Estimates from a network trained on simulations for possibly hypothetical materials (not first-principles results)

compound; symmetry; system; method; remark; result
C8H16CoO12; P-1; -; ML-r2SCAN+U; -; mean electron mass 6.4 electron masses
amorphous Sc50Al25Ta15Sb10 oxide; -; -; ML-r2SCAN; a learned potential made the glass; formation energy -3.15 eV/atom
In₂Ag₂Hf₂La; P-6m2, No. 187; -; ML-r2SCAN; -; plasma frequency 2.70 eV
ZnNiCa; C2/m, No. 12; -; ML-PBEsol; -; bulk modulus 60 GPa
GaPt₆Y₂; C2/m, No. 12; -; ML-r2SCAN; -; resistivity at 300 K 25.2 μΩ cm
ZnGe₂O₅; P-1, No. 2; Sr on the Zn site; ML-r2SCAN with HSE06 band edges; further charges may be stable; transition level above valence band (+1/0) 0.87 eV
ZnAuScTe3; Cmcm; (100) surface, from the bulk band edges; ML-r2SCAN+rVV10; -; ionization potential 4.89 eV
GdSi deposited on In₂AsP(001); -; -; ML-r2SCAN; -; interface energy -0.51 J/m²
RhHf₃; P4/mmm, No. 123; -; ML-r2SCAN; -; plasma frequency 4.36 eV
LaAlO3; Pnma; interstitial O, in the growth that favours it most; ML-r2SCAN with HSE06 band edges; further charges may be stable; formation energy with Fermi level in mid gap 3.56 eV
Be₂Fe deposited on H-terminated diamond(001); -; -; ML-r2SCAN; -; interface energy 3.08 J/m²
a-Ga–Si–Te–Se (5 at.% Ga, 6 at.% Si, 39 at.% Te and 50 at.% Se); -; -; ML-HSE06; a learned potential made the glass; predicted gap without tail states 1.54 eV
junction between KTa₀.₅Sb₀.₅O₃ and Ba₀.₅Sr₀.₅GeO₃ (substrate: K₀.₅Ag₀.₅TaO₃(001)); -; -; an ML model of a dielectric-dependent hybrid + SOC; this method failed a lab check; hole barrier from the first layer into the second -0.82 eV
Sr4Al3CoO10; P21/c; Br on O's site, in the growth that favours it most; ML-r2SCAN with HSE06 band edges; further charges may be stable; formation energy with Fermi level in mid gap 1.95 eV
Ir2S3; Pbcn; As on S's site, in the growth that favours it most; ML-r2SCAN with HSE06 band edges; further charges may be stable; formation energy with Fermi level in mid gap 0.90 eV
a-SrLaSiOx (Sr:La:Si = 47:27:26); -; -; ML-r2SCAN; a learned potential made the glass; formation energy -3.29 eV/atom
Pt₃Si deposited on β-Ga₂O₃(001); -; -; ML-r2SCAN with HSE06 band edges; this method failed a lab check; electron barrier 0.82 eV
SnGe₄Si₃; Amm2, No. 38; -; ML-r2SCAN+rVV10; -; bulk modulus 77 GPa
YGa₂ deposited on CdZnTe₂(001); -; -; ML-r2SCAN with HSE06 band edges; this method failed a lab check; electron barrier 0.50 eV
CaYMg2As2Pt6; C2/c; -; ML-r2SCAN; -; bulk modulus 130 GPa
Ni₂CaSrBa₂TeO₁₀; C2/c, No. 15; -; ML-r2SCAN+U; -; predicted band gap 1.63 eV
CuS on BAs(001); -; -; ML-r2SCAN; -; interface energy 0.30 J/m²
Ag₃TeS₃Br; R3m, No. 160; -; ML-r2SCAN+rVV10; -; hole mass 1.12 m_e
RbBe4P3; P4/mmm; (110) surface; ML-r2SCAN+rVV10; -; ionization potential 3.88 eV
I-42d SiO2(001) on Pca21 Bi2MoO6(100); -; -; ML-r2SCAN+rVV10; this method failed a lab check; work of separation 2.17 J/m²
Zn₂AlScO₅; Imm2, No. 44; temperature: 300; ML-r2SCAN; -; mean lattice thermal conductivity with one isotope of each element at 300 K by the Boltzmann equation in r2SCAN 17.7 W/(m K)
cobalt metal; P6/mmm, No. 191; dilute limit of Sc doping; ML-r2SCAN; -; heat of solution from its element 0.03 eV
Ca₄P₂O(001)/TmN(100) stack; -; -; ML-r2SCAN+rVV10 with HSE06 band edges; 4f levels left out; valence offset (film less substrate) 0.00 eV
Ti₄CdO₉; C2/m, No. 12; -; ML-r2SCAN; -; hole mass 4.8 m_e
elemental antimony; Cmce, No. 64; dilute limit of Ti doping; ML-r2SCAN+rVV10; -; heat of solution from its element 0.31 eV
NiP₃ deposited on 3C-SiC(001); -; -; ML-r2SCAN with HSE06 band edges; this method failed a lab check; electron barrier 0.17 eV
Sn₂ZnNbRbF₁₃; P-1, No. 2; -; ML-r2SCAN; -; hole mass 9.1 m_e